Q: What does ML-r2SCAN give for amorphous Lu-Te-Ti-Al-O (cation ratio Lu:Te:Ti:Al = 42:35:21:2) (remark: a learned potential made the glass)?
A: The zero-frequency dielectric constant is 17.1.